Estimates, from a fitted model

For each compound: ML-estimated bandgap [electronvolts]; ML-estimated formation enthalpy [eV atom⁻¹]; ML-estimated Debye temperature Θ_D [K]; ML-estimated incompressibility [GPa]; ML-estimated average atomic volume [Å³]
YVZn2O6: 2.94, -2.60, 439, 116, 12.16
SmCl0.9Br0.1O: 4.88, -3.44, 305, 82, 17.97
AgHg2P0.7As0.3O4: 2.63, -1.19, 191, 59, 15.43
InCuS1.12Se0.88: 1.21, -0.56, 244, 62, 22.4
KEu3O4: 1.62, -3.03, 336, 94, 16.95
Li2DyCu3Te4: 0.95, -0.79, 218, 44.7, 22.7
SrCr2Sb6O4F18: 3.10, -2.55, 263, 35.6, 15.32
CaCuBS3: 2.79, -1.10, 329, 57, 18.27
Ba2As1.1Sb0.9S5: 1.94, -1.24, 217, 30.3, 27.6
NaTa0.25Sb0.75O3: 3.76, -2.10, 450, 99, 12.24
HfBrN0.99C0.01: 2.88, -1.88, 216, 43.8, 19.49
TlAs0.96P0.04O2: 2.83, -1.18, 178, 23.8, 18.80
cubic K0.9Rb0.1Br (#225): 7.04, -2.03, 163, 15.0, 36.9
N4Mo2.8Rh1.2O3: 0.96, -0.72, 424, 173, 11.79
Cs5As5Se12: 1.71, -0.66, 123, 12.0, 34.1
K2Cd3V2H2O10: 3.23, -1.87, 310, 56, 13.72
ZnAgAsS3: 2.12, -0.41, 235, 39.2, 20.9
cubic Co3S2Cl2 (#199): 1.91, -0.73, 255, 39.7, 18.44
Cs9Zn2Cd3Ag3Cl22: 4.13, -1.75, 163, 22.8, 29.8
Sr3Mn2O7: 1.39, -2.65, 481, 138, 12.54
ZrTlAgSe4: 0.84, -0.80, 157, 41.5, 25.6
Cs0.7K0.3Tb2Ag3Se5: 1.71, -1.25, 195, 45.2, 26.0
rhombohedral K0.2Cs0.8CrO2 (#166): 2.60, -2.12, 352, 85, 15.75
Tl2TeBr5.4Cl0.6: 2.12, -0.68, 119, 18.5, 32.7
Cs3Sb1.7Al0.3I9: 1.81, -1.00, 108, 11.7, 45.7
orthorhombic PdS0.75Se1.25 (#61): 0.59, -0.27, 215, 42.4, 20.3
KLaGeSe4: 2.46, -1.35, 177, 21.9, 29.7
Tl4PbTe2.25Se0.75: 0.23, -0.32, 123, 28.8, 31.3
PSe0.08S0.92: 2.60, -0.22, 218, 12.5, 23.9
cubic Sn0.9991Ge0.0309Te (#225): 0.21, -0.30, 201, 38.2, 31.6
K2Ti2Se2S11: 1.58, -0.89, 231, 21.4, 23.7
Cs0.97Rb0.03F: 9.79, -2.87, 172, 24.7, 27.2